Machine-learning estimates, not calculations

Task: estimate the estimated HSE06 result for the Ta_Hf-Fe_i pair in monoclinic HfO2 (remark: shallow levels aren't counted).
Answer: transition level below conduction band (+4/+3) 4.16 eV